Output of a DFT surrogate for possibly hypothetical materials (not simulated directly).

With ML-r2SCAN+rVV10, we obtain for CdF2 (111)/MoSi2 (001) (remark: this method failed a lab check) a work of separation (WoS) of 1.4 J/m^2.
Calculations on Cl5K3Mn (space group I4/mcm) with ML-r2SCAN+U+rVV10 (remark: without LO-TO splitting) yield a highest Γ-point phonon frequency of 319 cm^-1.
With ML-r2SCAN+rVV10, we obtain for melt-quenched amorphous Al26La16.6O44.2N13.2 (remark: a learned potential made the glass) a modulus of elasticity in tension of 108 GPa.
With ML-r2SCAN, we obtain for Mg3Ti5Si3PoO21 (space group C2/c) a predicted band gap of 2.7 eV.